Machine-learning estimates, not calculations

film of TaNi₃(100) on indium(110) / surrogate r2SCAN+rVV10 / work of interfacial separation 2.57 J/m2